BaSrRe2MoO12 in No. 58 by ML-r²SCAN -> estimated smallest direct gap 3.8 eV
Ca10(PO4)6Ir in P-3 by ML-r²SCAN -> estimated smallest direct gap 1.6 eV
LiBaPO4 in No. 82 by ML-r²SCAN -> estimated smallest direct gap 6.0 eV
NaAgGa2Se4 in No. 82 by ML-HSE -> estimated smallest direct gap 2.1 eV
InO in No. 194 by ML-HSE -> estimated smallest direct gap 1.4 eV
HfOSe in No. 81 by ML-r²SCAN -> estimated smallest direct gap 2.6 eV
Ba7CaIr2O12 in R32 by ML-r²SCAN -> estimated smallest direct gap 0.2 eV
LaCeZn2P2O2 in P4mm by ML-r²SCAN -> estimated smallest direct gap 0.2 eV
Ra5In4Te4S7 in Imm2 by ML-r2SCAN+rVV10 -> estimated smallest direct gap 1.8 eV
Na3HoGe2O7 in No. 193 by ML-HSE (remark: 4f levels left out) -> estimated smallest direct gap 4.7 eV
Ba7Y16FePd8O40 in No. 2 by ML-r2SCAN+rVV10 -> estimated smallest direct gap 0.9 eV
Mn6Co3O2F16 in Amm2 by ML-GW (G0W0@r2SCAN) -> estimated smallest direct gap 2.1 eV
K2VI4Br2 in No. 2 by ML-HSE -> estimated smallest direct gap 1.1 eV
Sn4CaCu2O6(CO3) in Pmm2 by ML-r2SCAN+U+rVV10 -> estimated smallest direct gap 1.3 eV
K3GaSb2 in No. 72 by ML-HSE -> estimated smallest direct gap 1.3 eV
Mn4Mo2As2W2O21 in No. 7 by ML-r2SCAN+U -> estimated smallest direct gap 1.3 eV
K2UH4F2 in No. 2 by ML-r2SCAN+U -> estimated smallest direct gap 1.5 eV
Na3Li3Ag28H2Cl36 in No. 194 by ML-HSE -> estimated smallest direct gap 2.5 eV
Cd2SeS2 in No. 9 by ML-HSE -> estimated smallest direct gap 2.0 eV
CsTcO3N in Pnma by ML-HSE -> estimated smallest direct gap 3.1 eV
SrCa3Sn2 in No. 26 by ML-r²SCAN -> estimated smallest direct gap 0.5 eV
K3Mg2US6 in No. 12 by ML-r2SCAN+rVV10 -> estimated smallest direct gap 1.6 eV
CuLa2SbSe5 in No. 62 by ML-r²SCAN -> estimated smallest direct gap 1.1 eV
CrTiWO6 in No. 14 by ML-r2SCAN+U -> estimated smallest direct gap 1.0 eV